These calculated values have been blurred a little, so none is exact

crystal	space group	case	method	remark	result
ZnTe	F-43m	Be interstitial, q = +2, zinc-blende	approximate r2SCAN	-	rate-limiting migration barrier (in all three dimensions) 0.97 eV
4H-SiC	P63mc	complex of Ga replacing a Si atom and a C vacancy	approximate HSE06	-	+1/0 ionization level above the VBM 2.2 eV
InGaZnO4	P2/m	aluminum at a zinc site next to a vacancy on the oxygen site, an ordered alloy	approximate HSE06	-	binding energy for E_F pinned at the valence band's top -0.74 eV
polar orthorhombic HfO2	Pca21	Al occupying one Hf site directly beside Sr at a site normally held by Hf	approximate HSE06	the host may rearrange around Al_Hf–Sr_Hf(0)	binding energy of the 0 complex 1.6 eV
α-quartz SiO2	P3221	complex of Zr occupying one Si site and the Ga_Si substitutional defect at nearest-neighbour separation	approximate HSE06	the host may rearrange around Ga_Si–Zr_Si(+1)	energy gain upon Ga_Si(+1) + Zr_Si(0) → Ga_Si–Zr_Si(+1) 0.87 eV
BN	F-43m	nearest-neighbour configuration of the C-on-N substitution and a vacant B site	approximate HSE06	C_N–v_B(-3) may not be converged; C_N–v_B can rearrange into a lower defect	transition level above valence band (-2/-3) 4.96 eV
α-Al2O3	-	vacancy of O next to a vacancy of O	approximate HSE06	-	binding energy of the pair in charge state +1 0.76 eV
β-Ga2O3	-	mobile interstitial Ni in the +1 charge state, unpaired electrons: 1	approximate r2SCAN	-	migration enthalpy (along [0 1 0]) 0.01 eV
Si-I	-	Ga in place of one Si atom beside an Au atom occupying a Si site	approximate HSE06	-	fixed-charge binding energy (q = 0) 1.12 eV
β-Si3N4	-	Al replacing a Si atom next to Ge at a Si site	approximate HSE06	Al_Si–Ge_Si(-3) has rearranged away from the named sites; some electrons of Al_Si–Ge_Si(-3) may be the host's own	transition level above valence band (-1/-3) 5.03 eV
Hf0.5Zr0.5O2 in hafnia's polar orthorhombic form, with Hf and Zr in alternate (001) planes	-	W atom occupying a Hf site beside Al on the Hf site	approximate HSE06	-	energy released by the reaction Al_Hf(-1) + W_Hf(-1) → Al_Hf–W_Hf(-2) 0.04 eV
wurtzite ZnO	P63mc	In on Zn's site next to Na on Zn's site	approximate HSE06	a level of Na_Zn may be missing	defect-pair binding energy for In_Zn(+1) + Na_Zn(-1) → In_Zn–Na_Zn(0) 0.23 eV
wurtzite AlN	-	S at a site normally held by N in the first coordination shell of substitutional Ga on the Al site	approximate HSE06	-	pair binding energy at total charge 0 0.54 eV
germanium	-	Al replacing a Ge atom paired with Ga at a Ge site	approximate HSE06	Al_Ge–Ga_Ge(-1) may not be converged	E_C − ε(-1/-2) 0.41 eV
romarchite (SnO)	-	substitutional Ga on the Sn sublattice paired with a V_O vacancy	approximate HSE06	-	binding energy (positive if they attract) (Fermi level at the valence band's top) -0.03 eV
tetragonal GeO2	-	single Ga atom replacing Ge directly beside one Ga atom in place of a host Ge atom	approximate HSE06	-	pair binding energy at total charge -2 -0.65 eV
bixbyite In2O3	-	nearest-neighbor pair of Ti in place of one In atom and N in place of one O atom	approximate HSE06	-	transition level below conduction band (+2/0) 0.26 eV
ZrO2	P21/c	silver migration by the interstitial mechanism, monoclinic, charge +2, unpaired electrons: 1	approximate r2SCAN	-	kinetic barrier to long-range diffusion (in all three dimensions) 2.73 eV
rock-salt MgO	-	vacancy on the Mg sublattice paired with Li at a site normally held by Mg at nearest-neighbour distance	approximate HSE06	-	binding energy of the neutral pair 1.08 eV
wurtzite GaN	-	1NN complex of Al on the Ga sublattice with Fe on the Ga sublattice	approximate HSE06	-	0/-1 thermodynamic level (from VBM) 2.8 eV
rhombohedral LaAlO3	R-3c	Ca on La's site next to Si on Al's site	approximate HSE06	-	charge-conserving binding energy for Ca_La(0) + Si_Al(+1) → Ca_La–Si_Al(+1) -0.07 eV
CuAu-type InGaAs2	-	Si at a site normally held by Ga immediately neighbouring the Be-on-Ga substitution, an ordered alloy	approximate HSE06	Be_Ga–Si_Ga(0) can rearrange into a lower defect	binding energy for E_F pinned at mid-gap 0.01 eV
rutile SnO2	-	first-neighbour pair formed by a single O vacancy and a single O vacancy	approximate HSE06	v_O–v_O(+4) may not be converged	transition level above valence band (+4/+2) 0.78 eV